Estimates, from a fitted model

At ambient conditions the ML-estimated modulus of rigidity of Zn₂O is 29 GPa.
# room-temperature ML-estimated thermal conductivity κ for Re3S4Cl (space group P-1)
value = '2.84 W/m·K'
Bear in mind that Eu₂Si₂O₇ has an ML-estimated total thermal conductivity of 5.8 W m⁻¹ K⁻¹.
In what follows, the ML-estimated highest Raman-active frequency of NbIrBa4 is taken as 5.7 THz.